Estimated by a model fitted to DFT

compound & symmetry & system & functional & result \\
\hline
bixbyite Sc2O3 & - & As on interstitial sites, q = +1 & ML-predicted HSE06 & migration enthalpy 1.35 eV \\
Al2O3 & C2/m & Y migration by the interstitial mechanism, θ-phase, charge +3 & estimated r2SCAN & rate-limiting migration barrier 1.32 eV \\
BN & - & Au interstitial carrying total charge +1, zinc-blende & ML-estimated r2SCAN & activation energy for migration 1.42 eV \\
AlAs & F-43m & +1 state of Br atom at an interstitial site, zinc-blende & estimated HSE06 & migration barrier 1.34 eV \\
HfO2 & - & interstitially diffusing Fe carrying total charge +2, polar orthorhombic & ML-predicted r2SCAN & energy barrier for diffusion (excluding formation) 2.66 eV \\
GeO2 & - & +1 state of mobile interstitial B, α-quartz & surrogate HSE06 & rate-limiting migration barrier 1.61 eV \\
BeO & P63mc & +2 state of Re interstitial, wurtzite & ML-predicted r2SCAN & migration barrier 2.17 eV \\
SiC & - & N_Si–V_Si pair [0], 4H & ML-predicted r2SCAN & migration energy 6.6 eV \\
LaAlO3 & - & interstitial Si [+4], rhombohedral & estimated HSE06 & long-range migration barrier 2.24 eV \\
gallium antimonide (GaSb) & F-43m & migration of the vanadium interstitial, zinc-blende, 1+ charge state & ML-estimated r2SCAN & migration barrier 0.71 eV \\
ZrN & Fm-3m & substitutional Nb on the N sublattice diffusing with a N vacancy, rock-salt & estimated r2SCAN & kinetic barrier to long-range diffusion 4.02 eV \\
fcc Rh & - & Se(Rh) diffusing via V(Rh) & ML-estimated r2SCAN & kinetic barrier to long-range diffusion 1.51 eV \\